Machine-learning estimates, not calculations

## monoclinic HfO2, interstitial Pd atoms carrying total charge +2
ML-predicted r2SCAN results
migration barrier: 3.62 eV

## 4H-SiC, extra N atom between lattice sites in the first coordination shell of substitutional B on the C site
estimated HSE06 results
pair binding energy at total charge +3: 3.52 eV

## corundum (Al2O3), complex of Se occupying one O site and C occupying one O site at nearest-neighbour separation
ML-estimated HSE06 results
remark: shallow levels aren't counted
(0/-1) level measured from the valence band maximum: 4.51 eV